Estimated by a model fitted to DFT

* c-Si, complex of substitutional Al and the Na interstitial: ML-hybrid DFT (HSE06) binding energy (positive if they attract) (between neutral defects) 1.71 eV
* 4H-CSi, complex of a Cl-on-C substitution and a F-on-C substitution: ML-estimated hybrid DFT (HSE06) binding energy (positive if they attract) (Cl_C(+1) + F_C(+1) → Cl_C–F_C(+2)) 1.2 eV
* wurtzite GaN, complex of an Y-on-Ga substitution and a N monovacancy: ML-predicted hybrid DFT (HSE06) binding energy (positive if they attract) (Y_Ga(0) + v_N(+1) → Y_Ga–v_N(+1)) 0.46 eV
* beta-Ga$_{2}$O$_{3}$, complex of a N-on-O substitution and the Ni interstitial: surrogate hybrid DFT (HSE06) binding energy (positive if they attract) (N_O(0) + Ni_i(+2) → N_O–Ni_i(+2)) 0.25 eV
* monoclinic HfO$_{2}$ (P2$_{1}$/c, #14), complex of a N-on-O substitution and a Sc-on-Hf substitution: surrogate hybrid DFT (HSE06) binding energy (positive if they attract) (between neutral defects) 1.64 eV
* α-quartz SiO2 (P3221), interstitial H next to interstitial Na: ML-predicted hybrid DFT (HSE06) binding energy (positive if they attract) (H_i(-1) + Na_i(+1) → H_i–Na_i(0)) 1.76 eV
* alpha-Al$_{2}$O$_{3}$ (R$\bar{3}$c, #167), complex of a C-on-O substitution and interstitial O: surrogate hybrid DFT (HSE06) binding energy (positive if they attract) (C_O(+6) + O_i(0) → C_O–O_i(+6)) 2.26 eV
* zinc-blende AsGa, complex of a Lu-on-Ga substitution and a Mg-on-Ga substitution: ML-predicted hybrid DFT (HSE06) binding energy (positive if they attract) (Lu_Ga(0) + Mg_Ga(-1) → Lu_Ga–Mg_Ga(-1)) 0 eV